| Compound | Functional | Remark | n-SBH [eV] |
|---|---|---|---|
| 4H-SiC(000-1)–Y3Si5 interface | ML-r²SCAN with HSE06 band edges | this method failed a lab check | 2.08 |
| H-terminated diamond(111)–FeB4 interface | ML-r²SCAN with HSE06 band edges | this method failed a lab check | 4.88 |